# Surrogate-model predictions for possibly hypothetical materials (not simulated directly)

compound & method & remark & work of interfacial separation per unit area [J/m2] \\
\hline
Co(0001) on CoSi2(111) (fluorite structure) & ML-r2SCAN+rVV10 & this method failed a lab check & 3.94 \\
TiAl(101) on GeO2(100) (rutile structure) & ML-r2SCAN+rVV10 & this method failed a lab check & 3.34 \\